ML estimates (not first-principles results).

TmMg (110) (Pm-3m) grown on Ho2O3 (110) (Ia-3) by ML-r2SCAN+rVV10 (remark: this method failed a lab check) -> work of interfacial separation 1.8 J/m^2
TaC (100) (Fm-3m) grown on CdZnTe2 (100) (P-4m2) [zincblende (110)] by ML-r2SCAN+rVV10 (remark: this method failed a lab check) -> work of interfacial separation 0.6 J/m^2
TiB2 (10-12) (P6/mmm) grown on BaHfN2 (001) (P4/nmm) by ML-r2SCAN+rVV10 (remark: this method failed a lab check) -> work of interfacial separation 2.0 J/m^2
Co2Si (001) (Pnma) grown on BaTiO3 (100) (P4mm) by ML-r2SCAN+rVV10 (remark: this method failed a lab check) -> work of interfacial separation 1.7 J/m^2
Au (111) (Fm-3m) grown on Ga2AsP (100) (P-4m2) [zincblende (110)] by ML-r2SCAN+rVV10 (remark: this method failed a lab check) -> work of interfacial separation 1.4 J/m^2
Rb2Se (110) (Fm-3m) grown on Bi2S3 (100) (Pnma) by ML-r2SCAN+rVV10 (remark: this method failed a lab check) -> work of interfacial separation 0.5 J/m^2
PbTiO3 (100) (Pm-3m) grown on RbDyO2 (10-14) (R-3m) by ML-r2SCAN+rVV10 (remark: this method failed a lab check) -> work of interfacial separation 2.0 J/m^2
In2O3 (100) (Ia-3) grown on Sc2S3 (001) (Fddd) by ML-r2SCAN+rVV10 (remark: this method failed a lab check) -> work of interfacial separation 1.6 J/m^2